amorphous Si42B34Mg24 oxide by ML-r2SCAN+rVV10 (remark: a learned potential made the glass) => material density 2.34 g cm⁻³